## dysprosium nickel silicide Dy3NiSi2 (Pnma)
ML-r2SCAN results
E_form: -0.80 eV per atom

## β-Ga2O3/β-(Al0.75In0.25)2O3 heterojunction (substrate: β-AlIn0.25Ga0.75O3(010))
an ML model of a dielectric-dependent hybrid + SOC results
remark: this method failed a lab check
ΔEv (β-Ga2O3 relative to β-Al1.5In0.5O3): 0.23 eV

## ordered Mg0.4Cd0.6Se (I-4m2), Cd-site Li (Li_Cd)
ML-r2SCAN+rVV10 with HSE06 band edges results
remark: further charges may be stable
trap level Et − Ev (-/0): 0.44 eV

## amorphous strontium germanium oxynitride (Ge/(Sr+Ge) = 0.49, N/(N+O) = 0.4)
an ML model of a learned potential results
mass density: 4.30 g/cc